Surrogate-model predictions.

Au3V3Tl3Mg (space group No. 123) by ML-r2SCAN, from the Fermi surface => mean plasma frequency 3.38 eV
SnGaTm4C2 (space group No. 187) by ML-r²SCAN => plasma frequency 4.23 eV
Rh4Co3Fe3Ti2 (space group No. 51) by ML-r²SCAN => plasma frequency 3.32 eV
V3CoN4 (space group No. 187) by ML-r²SCAN => plasma energy in r2SCAN 2.11 eV
Sr3CaFe4 (space group P4/mmm) by ML-r²SCAN => plasma frequency 2.30 eV
Ag3Bi2SeTe6 (space group C2/m) by ML-r2SCAN+rVV10 => plasma frequency 3.34 eV
La4PdIn12 (space group Im-3m) by ML-r²SCAN => plasma energy in r2SCAN 3.17 eV
AuPd2Y8 (space group No. 12) by ML-r²SCAN => plasma frequency 1.96 eV
ScLa4S7 (space group No. 8) by ML-r2SCAN+rVV10 => plasma frequency 1.73 eV
Rh2InZn16Ca4 (space group No. 164) by ML-r²SCAN => plasma frequency 3.73 eV
Y3Hf2ZrC6 (space group Amm2) by ML-r2SCAN, from the Fermi surface => mean plasma frequency 3.37 eV
Al2Zr (space group No. 141) by ML-r²SCAN => plasma frequency 3.24 eV
Cu7Ni2 (space group No. 162) by ML-r²SCAN => plasma frequency 6.20 eV
Be2CaSrGe2 (space group No. 164) by ML-r²SCAN => plasma frequency 2.18 eV
Ba5LaO6 (space group C2/m) by ML-r²SCAN => plasma frequency 2.85 eV
In6B (space group No. 164) by ML-r²SCAN => plasma frequency 6.77 eV
GaMnNd2B6 (space group No. 1) by ML-r²SCAN => plasma frequency 1.71 eV
Ta7MgO12 (space group No. 146) by ML-r²SCAN => plasma frequency 0.91 eV
Ga4CaSn (space group No. 216) by ML-r2SCAN, from the Fermi surface => mean plasma frequency 7.18 eV
Cu5LaSi2 (space group No. 71) by ML-r²SCAN => plasma frequency 5.04 eV
Th2CuC2 (space group I4/mmm) by ML-r²SCAN => plasma frequency 3.83 eV
RhSc6As2 (space group No. 189) by ML-r²SCAN => plasma frequency 2.00 eV
Mo6Ag4CaSe10 (space group No. 189) by ML-r²SCAN => plasma frequency 1.19 eV
NiCo3Zr4 (space group No. 229) by ML-r²SCAN => plasma frequency 4.25 eV
SnIrSb (space group No. 139) by ML-r²SCAN => plasma frequency 4.43 eV
Ag2Mg3Si2 (space group No. 122) by ML-r2SCAN+rVV10 => plasma frequency 3.38 eV
Al2Au2Zr (space group No. 164) by ML-r²SCAN => plasma frequency 4.51 eV
Al2Ga3Ag6 (space group No. 166) by ML-r²SCAN => plasma frequency 7.16 eV
Ag9Cu6NbBe4Rb3 (space group No. 2) by ML-r²SCAN => plasma energy in r2SCAN 3.08 eV
Ca2Pr7Ga23Cu8 (space group I4/m) by ML-r²SCAN => plasma frequency 2.74 eV
RhCoFeW (space group No. 139) by ML-r²SCAN => plasma frequency 4.74 eV
Ti3PdGd2 (space group No. 194) by ML-r²SCAN => plasma frequency 2.25 eV